Estimates, from a fitted model

Columns: ML-estimated Debye temperature Θ_D [kelvin]; ML-estimated enthalpy of formation [eV per atom]; ML-estimated volume per atom [Å³ per atom]; ML-estimated melting point T_m [K]
EuRePO7 346 -2.53 13.4 1257
SnCr3P 355 -0.28 14.5 1392
La3Ti2ClO8 421 -3.56 13.8 1989
Al9BaRh2 415 -0.55 18.7 1558
Mn2.15Co0.4B2Ir4.6 316 -0.34 12.2 1730
Rb5Mn2Sb5Mg3 182 -0.56 34 1078
CoRu3C [Pm-3m, No. 221] 403 0.08 11.7 1642
LuPdAg4 223 -0.30 17.9 1280
La2MgIn5 215 -0.54 27 1328
Ta0.81Mo0.19 280 -0.08 17.6 2780
Co1.86Ru0.14FeGe 411 -0.18 11.9 1388
Ga21Mn8 [I4_1/a, No. 88] 353 -0.16 15.1 924
Fe0.5Co0.5Sb2S4 246 -0.37 21 919
EuP12Rh4 463 -0.71 15.8 1539
Mn2.15Ir5B1.9P0.1 296 -0.35 12.4 1771
Lu5Co3 [P63/mcm] 194 -0.26 21 1231